Rough figures, taken from calculations and perturbed at random

## rhombohedral LaAlO3, O vacancy
approximate HSE06 results
transition level below conduction band (+2/+1): 1.87 eV

## β-Ga2O3, C-on-O substitution as a nearest neighbour of Al occupying one Ga site
approximate HSE06 results
remark: Al_Ga–C_O(+4) has rearranged away from the named sites; Al_Ga–C_O(+2) has rearranged away from the named sites; the host may rearrange around Al_Ga–C_O(+2)
charge transition level (+4/+2) below the conduction band minimum: 2.41 eV